Output of a DFT surrogate for materials that may not exist.

V₂MgO₅ in Cmcm, #63 by ML-r2SCAN+U → vibrational free energy (100 K) 74.8 meV/atom
Hf3Rh in Pm-3n by ML-DFT (r2SCAN) → resistivity times mean free path 12.4 ×10⁻¹⁶ Ω m²
ThO₂Si₂ in P4/nmm, #129 by ML-DFT (r2SCAN) → wavelength (dip in reflectance) 544 nm
CuBePO₄F in Cc, #9, 300 K by ML-DFT (r2SCAN) → median free path (heat carriers) 34.7 nm